Estimates for ideal, clean interfaces

We ran estimated r2SCAN+rVV10 on Fe₄N(100) on top of KMgF₃(100) (remark: this method failed a lab check: work of separation) and found that its work of separation is 1.1 J/m2.

When Nb₃Ge(111) on top of PtSe₂(0001) is calculated with estimated r2SCAN+rVV10, the work of separation is 2.4 J/m2.

We ran estimated r2SCAN+rVV10 on Hf₂N₂S(0001) on top of GeSb₂Te₄(0001) and found that its work of separation is 0.3 J/m2.

When CuAl₂(110) on top of YP(100) is calculated with estimated r2SCAN+rVV10, the work of separation is 1.6 J/m2.

When P63/mmc Tl(10-11) on Fm-3m HfC(100) is calculated with estimated r2SCAN+rVV10, the work of separation is 1.1 J/m2.

When R-3m MoB2(10-14) on P63/mmc Ti2GaC(0001) is calculated with estimated r2SCAN+rVV10, the work of separation is 4.9 J/m2.

We ran estimated r2SCAN+rVV10 on I4/mcm Fe2B(211) on Pm-3m CsBr(110) (remark: this method failed a lab check: work of separation) and found that its work of separation is 0.4 J/m2.

When P42/mnm Ti2N(110) on Imma Ca3GeO(110) is calculated with estimated r2SCAN+rVV10 (remark: this method failed a lab check: work of separation), the work of separation is 1.5 J/m2.

When orthorhombic CsPbBr₃(010) on top of tetragonal PbTiO₃(100) is calculated with estimated r2SCAN+rVV10, the work of separation is 0.9 J/m2.

We ran estimated r2SCAN+rVV10 on KF(100) on top of BaI₂(001) and found that its work of separation is 0.3 J/m2.

We ran estimated r2SCAN+rVV10 on CoAl(111) on top of Rh(111) and found that its work of separation is 4.7 J/m2.

We ran estimated r2SCAN+rVV10 on Zr₃O(101̄1) on top of Fe(110) and found that its work of separation is 3.4 J/m2.